monoclinic Dy12Fe4Ni7Ir2Rh9 (Pm, monoclinic)
functional: ML-DFT (r2SCAN)
remark: 4f levels left out
predicted Eg: 0.0 eV